Surrogate-model predictions

Task: estimate the estimated r²SCAN+rVV10 result for a film of cubic Mg₂Sn(110) on monoclinic ScTaO₄(010).
Answer: work of separation (WoS) 0.72 J/m2

Task: estimate the estimated r²SCAN+rVV10 result for a film of cubic YbHg(110) on cubic ZrRu(100).
Answer: work of separation (WoS) 3.08 J/m2

Q: What does estimated r²SCAN+rVV10 give for a film of cubic RuAl(100) on tetragonal Hf₃Te₂(001)?
A: The work of separation (WoS) is 2.04 J/m2.

Q: What does estimated r²SCAN+rVV10 give for a film of cubic TiN(100) on rhombohedral KPrTe₂(101̄4) (remark: this method failed a lab check: work of separation)?
A: The work of separation (WoS) is 0.55 J/m2.

Task: estimate the estimated r²SCAN+rVV10 result for a film of trigonal AgScSe₂(101̄4) on tetragonal SnO(001).
Answer: work of separation (WoS) 0.72 J/m2

Q: What does estimated r²SCAN+rVV10 give for a film of cubic CoGa(110) on tetragonal Zr₉S₂(101)?
A: The work of separation (WoS) is 3.3 J/m2.

Task: estimate the estimated r²SCAN+rVV10 result for the interface between Ce(001) and LaAlO₃(112̄0) (remark: this method failed a lab check: a work of adhesion's change between two substrates).
Answer: interfacial cleavage energy 2.06 J/m2

Q: What does estimated r²SCAN+rVV10 give for a film of tetragonal CuAu(101) on fcc Pt(111)?
A: The work of separation (WoS) is 3.41 J/m2.

Task: estimate the estimated r²SCAN+rVV10 result for a film of B20 PdGa(100) on cubic HoTl(110).
Answer: work of separation (WoS) 2.28 J/m2

Task: estimate the estimated r²SCAN+rVV10 result for a film of rhombohedral Y₂C(0001) on rhombohedral Sb(011̄5).
Answer: work of separation (WoS) 2.17 J/m2

Task: estimate the estimated r²SCAN+rVV10 result for Cu(111) on B-ended Ta2B(001) (CuAl2 structure) (remark: this method has passed no lab check, and failed one on pairs that react).
Answer: interfacial cleavage energy 3.68 J/m2

Q: What does estimated r²SCAN+rVV10 give for Y(0001) on AlF3(11−20) (rhombohedral trifluoride structure) (remark: this method failed a lab check: a work of adhesion's change between two substrates)?
A: The interfacial cleavage energy is 1.09 J/m2.

Q: What does estimated r²SCAN+rVV10 give for a film of hexagonal Zr(0001) on tetragonal AgIn₅Se₈(001) (remark: this method failed a lab check: work of separation)?
A: The work of separation (WoS) is 2.65 J/m2.

Task: estimate the estimated r²SCAN+rVV10 result for a film of orthorhombic CsCuO(110) on monoclinic HgCdO₂(010).
Answer: work of separation (WoS) 0.48 J/m2

Task: estimate the estimated r²SCAN+rVV10 result for P4/nmm TaMoN(001) on P42/mmc PtS(001) (remark: this method failed a lab check: work of separation).
Answer: work of separation (WoS) 1.14 J/m2

Task: estimate the estimated r²SCAN+rVV10 result for Pnma SrNbO3(010) on Pca21 ZrO2(100) (remark: this method failed a lab check: work of separation).
Answer: work of separation (WoS) 1.46 J/m2